Approximate values: calculated results with some random noise added.

Using approximate DFT (r2SCAN), we find that the impurity transfer energy from bulk GaAs to bulk In0.25Ga0.75As for Al_Ga or Al_In at the In0.25Ga0.75As/GaAs(001) interface (1.56×10¹⁴ per cm²) is about 0.04 eV.
Within approximate DFT (r2SCAN), the segregation energy at the most favorable site for the Au(I) alloy at 900 K comes to about -1.2 eV.
This section concerns a F–H defect pair (F_{N}–H_{i}) in wurtzite GaN (#186), whose binding energy of the complex (neutral pair from neutral constituents, energy cost of separating the pair) in approximate hybrid DFT (HSE06) is 2.2 eV.
For reference, the approximate hybrid DFT (HSE06) energy barrier for three-dimensional migration for interstitial Au (Au_{i}) diffusion in garnet Y3Al5O12 (#230, q = +1) is 0.45 eV.
Note that the approximate DFT (r2SCAN) binding energy of the complex ((Vac_{C}-Vac_{C})^{+1} formed from Vac_{C}^{0} + Vac_{C}^{+1}, energy cost of separating the pair) for a vacancy–vacancy defect pair (Vac_{C}–Vac_{C}) in 4H-SiC is about 1.54 eV.
Within approximate hybrid DFT (HSE06), the energy to move the dopant from the silicon interior to the Si0.5Ge0.5 interior for the Li interstitial at the interface between Si0.5Ge0.5 and the Si(110) substrate (1.19×10¹⁴ per cm²) (remark: the alloy is an ordered stand-in) comes to -0.18 eV.
We report the approximate DFT (r2SCAN) ΔE_seg (bulk Si → interface) for Se_Ge or Se_Si at the Si0.5Ge0.5/Si(111) interface (0.65×10¹⁴ per cm²) (remark: the alloy is an ordered stand-in) as -0.02 eV.
System: substitutional Mg on Ge or Si sites at the Si0.5Ge0.5/Ge(001) interface (1.55×10¹⁴ per cm²) (remark: the alloy is an ordered stand-in); functional: approximate DFT (r2SCAN); energy to move the dopant from the germanium interior to the Si0.5Ge0.5 interior: 0.51 eV.
The segregation energy with respect to a bulk site that approximate r²SCAN (Ansatz, on VASP's structure, force limit: 0.01) assigns to S_Si at the a-Ti0.50Si0.50/Si contact (sample 13, plane 1, site 2, neighbours: 2 Ti, 3 Si) is about -1.4 eV.
The approximate hybrid DFT (HSE06) functional places the binding energy of the complex (Fermi level at the valence band maximum, energy cost of separating the pair) for a Li–Li defect pair (Li_{Zn}–Li_{i}) in zincite (ZnO) (remark: a level of Li_Zn(0) may be missing; Li_Zn probably holds its hole too weakly here) at about 0.82 eV.
Based on approximate r²SCAN+rVV10, the separation work for Fd-3m HfW2(110) on Cc Cu2GeS3(010) (remark: this method failed a lab check: work of separation) is estimated at about 3.34 J/m^2.
Approximate r²SCAN+rVV10 with HSE06 band edges predicts the hole barrier from BAs into Lu2Ti2O7 for a film of cubic BAs (110) on cubic Lu2Ti2O7 (110) to be about 3.61 eV.
For the ε(-1/-3) − Ev for a N–Sr defect pair (N_{O}–Sr_{Hf}) in monoclinic HfO2 (#14), the approximate PBE0 value is about 2.99 eV.
The entry for In migration by the vacancy mechanism in C (Fd-3m, diamond-cubic, on C's site, paired with a vacancy of C, charge -2, unpaired electrons: 1) (remark: r2SCAN's barrier changed by -0.86 eV from the smaller supercell to the larger, so it may not be converged in the cell's size) records the approximate hybrid DFT (HSE06) energy of the highest-lying transition state in which the impurity atom moves as 10.3 eV.
Property: upper bound on the 3D migration barrier; system: interstitial In (In_{i}) diffusion in zircon-type ZrSiO4 (#141, q = +1); approximate DFT (r2SCAN) value: about 2.03 eV.
The approximate hybrid DFT (HSE06) functional places the binding energy of the complex ((Hf_{Al}-Si_{Al})^{-1} formed from Hf_{Al}^{-1} + Si_{Al}^{0}, energy cost of separating the pair) for a Hf–Si defect pair (Hf_{Al}–Si_{Al}) in theta-Al2O3 at 1.6 eV.
